- melt-quenched amorphous Si0.7Y0.3O1.85: ML-DFT-r2SCAN (remark: a learned potential made the glass) formation energy -3.17 eV/atom
- melt-quenched amorphous silicon titanium oxynitride (Ti/(Si+Ti) = 0.39, N/(N+O) = 0.11): ML-DFT-r2SCAN (remark: a learned potential made the glass) formation energy -2.71 eV/atom
- melt-quenched amorphous Ga0.07Si0.05Sb0.05Se0.83: ML-r2SCAN+D3 (remark: a learned potential made the glass) formation energy -0.12 eV/atom
- amorphous Ge20Sb9Te53S18: ML-r2SCAN+D3 (remark: a learned potential made the glass) formation energy -0.03 eV/atom
- melt-quenched amorphous tellurium aluminum oxynitride (Al/(Te+Al) = 0.06, N/(N+O) = 0.31): ML-DFT-r2SCAN (remark: a learned potential made the glass) formation energy -1.15 eV/atom
- melt-quenched amorphous Mg0.51Si0.39Ti0.1O1.49: ML-DFT-r2SCAN (remark: a learned potential made the glass) formation energy -2.96 eV/atom
- melt-quenched amorphous Si0.43La0.42Ti0.15O1.79: ML-DFT-r2SCAN (remark: a learned potential made the glass) formation energy -3.34 eV/atom
- melt-quenched amorphous Si0.88Ti0.12Ox: ML-DFT-r2SCAN (remark: a learned potential made the glass) formation energy -2.94 eV/atom